Surrogate-model predictions for possibly hypothetical materials (not simulated directly):

1. 1T-NiLi$_2$O$_2$, As$_\text{Li}$ center: ML-HSE06 (remark: further charges may be stable) ε(0/-) − E$_v$ 4.0 eV
2. Yb$_2$B$_4$Se$_{13}$ (P2$_1$/c), F$_\text{Se}$ center: ML-DD-RSH-CAM (remark: further charges may be stable) ε(0/-) − E$_v$ 1.2 eV
3. AlCuGeS$_4$ (I$\bar{4}$), Sb$_\text{S}$ center: ML-r2SCAN with HSE06 band edges (remark: further charges may be stable) ε(0/-) − E$_v$ 1.7 eV
4. ordered Ba$_{0.5}$Ca$_{0.5}$Te$_2$ (P4/nbm), I$_\text{Te}$ center: ML-r2SCAN+rVV10 with HSE06 band edges (remark: further charges may be stable) ε(0/-) − E$_v$ 0.2 eV
5. SrSeO$_3$ (P2$_1$/m), F$_\text{O}$ center: ML-HSE06 (remark: further charges may be stable) ε(0/-) − E$_v$ 3.0 eV
6. Mg$_3$B$_2$O$_6$ (Pnnm), Li$_\text{Mg}$ center: ML-HSE06 (remark: further charges may be stable) ε(0/-) − E$_v$ 1.0 eV
7. SnIn$_2$S$_4$ (Cmcm), Cl$_\text{S}$ center: ML-HSE06 (remark: further charges may be stable) ε(0/-) − E$_v$ 1.0 eV
8. ZnAg$_2$SiSe$_4$ (Pmn2$_1$), v$_\text{Se}$ center: ML-DD-RSH-CAM (remark: further charges may be stable) ε(0/-) − E$_v$ 1.7 eV
9. Si3N4 (P63/m), Al on Si's site: ML-r2SCAN (remark: further charges may be stable) ε(0/-) − E$_v$ 0.7 eV
10. KClO$_4$ (I4$_1$/a), v$_\text{K}$ center: ML-HSE06 (remark: further charges may be stable) ε(0/-) − E$_v$ 1.0 eV
11. MoO3 (P21/m), interstitial H: ML-HSE06 (remark: further charges may be stable) ε(0/-) − E$_v$ 3.3 eV
12. Ti$_7$GeO$_{16}$ (Immm), Si$_\text{Ti}$ center: ML-r2SCAN with HSE06 band edges (remark: further charges may be stable) ε(0/-) − E$_v$ 3.3 eV